orthorhombic Sr4Ga3Si (Pmm2) by ML-r2SCAN -> elastic constant (C13) 21 GPa